A fitted model's guesses.

HgGa4As4Se (R3m, #160); ML-r2SCAN+rVV10; predicted Eg 0.5 eV